Machine-learning estimates, not calculations

## film of TiGe2 (111) on MoB (001)
surrogate r2SCAN+rVV10 results
work of separation: 2.69 J/m²

## P63/mmc Ti2GaC(0001) on Fm-3m HgF2(110)
surrogate r2SCAN+rVV10 results
remark: this method failed a lab check: work of separation
work of separation: 6.39 J/m²